interface of In0.375Al0.1875Ga0.4375As with Al0.0625Ga0.9375As0.5P0.5, pseudomorphic on In0.6875Al0.3125P(001); ML-HSE06 with spin–orbit coupling (remark: this method failed a lab check); ΔEc (Al0.0625Ga0.9375As0.5P0.5 relative to In0.375Al0.1875Ga0.4375As): 0.3 eV
crystalline AgMo on amorphous HfO2 with 2 O/nm² between them; ML-r²SCAN (remark: a learned potential made the glass; this method failed a lab check); effective work function (EWF): 4.3 eV
LaNSi (space group Cmcm); ML-PBEsol with spin–orbit coupling; ρ(300 K): 32 μΩ·cm
Na2O (110)/ScF3 (100) junction; ML-r²SCAN+rVV10 with HSE06 band edges; ΔEv (Na2O relative to ScF3): 3.9 eV
BeCl4CsRb (space group P21/m); ML-r²SCAN+rVV10; electron effective mass: 0.4 mₑ
Bi12Cs2S31Sb6Tm2 (space group P-1); ML-r²SCAN+rVV10; heat of formation: -0.7 eV/atom
FeMg2PdY2 (space group P-62m), (11-21)-oriented surface; ML-GGA-PBEsol; γ_surf: 1.2 J m⁻²
Ga2Mg2O2Se3 (space group P-3m1), (0001)-oriented surface; ML-r²SCAN+rVV10; ionisation energy: 5.4 eV
Rb2PbS2 (space group P21/c); ML-r²SCAN+rVV10; hole eff. mass: 2.8 mₑ
VN/6H-SiC (000-1) contact; ML-r²SCAN; γ_int: 0.5 J m⁻²
W/4H-SiC (0001) contact; ML-r²SCAN; γ_int: 2.5 J m⁻²
scandium sesquioxide (space group P-3m1), Sc_i center; ML-r²SCAN with HSE06 band edges (remark: further charges may be stable); charge-state transition level (0/1-) referenced to the VBM: 5.2 eV
In2Re3Sc10 (space group P6/mmm); ML-r²SCAN, from the Fermi surface; ⟨ωp⟩: 1.7 eV
NbIr (101)/ZnO (11-20); ML-r²SCAN+rVV10 (remark: this method failed a lab check); work of interfacial separation: 2.6 J m⁻²
tin-zinc-gallium-germanium glass (42 at.% Sn, 20 at.% Zn, 8 at.% Ga and 30 at.% Ge); ML-r²SCAN+rVV10 (remark: a learned potential made the glass); ΔE_form: 0.2 eV/atom
LaS6SbTi (space group P6322); ML-r²SCAN+rVV10; electron effective mass: 1.0 mₑ
GeLi2O10Y4 (space group R3m); ML-DD-RSH-CAM with spin-orbit coupling; predicted band gap Eg: 6.7 eV
Ga2LiSn (space group Cmcm), neutral v_Ga center, Ga-rich chemical potentials; ML-r²SCAN; formation energy E_f: 0.4 eV
HfO2 with a crystalline W3Ni overlayer, with 2 interfacial O atoms per nm²; ML-r²SCAN (remark: a learned potential made the glass); unrelaxed W_sep: 3.0 J m⁻²
CaHg2F6 (space group P42/mnm); ML-r²SCAN+U; electron effective mass: 0.5 mₑ
interface of PbTiO3 with BaHf0.25Sn0.75O3, pseudomorphic on KTaO3(001); an ML model of a dielectric-dependent hybrid with spin–orbit coupling (remark: this method failed a lab check); ΔEv (PbTiO3 relative to BaHf0.25Sn0.75O3): 1.7 eV
NdRhO3 (001)/AgGaS2 (110) junction; ML-r²SCAN+rVV10 with HSE06 band edges (remark: 4f levels left out); ΔEv (NdRhO3 relative to AgGaS2): -0.1 eV
Ti2AlN on ZnTe(001); ML-r²SCAN; γ_int: -0.4 J m⁻²
Ca (111)/B2O3 (01−11) stack; ML-r²SCAN+rVV10 with HSE06 band edges; φBn: 2.1 eV